- FeSiP glass (atomic ratio Fe:Si:P = 51:7:42): ML-r²SCAN (remark: a learned potential made the glass) formation energy -0.14 eV/atom